Learned estimates of DFT results for real and hypothetical materials (not first-principles results):

Task: estimate the ML-HSE result for monoclinic ZnGeO3(221) surface (C2/c) (from the bulk band edges).
Answer: valence band maximum below the vacuum level 8.63 eV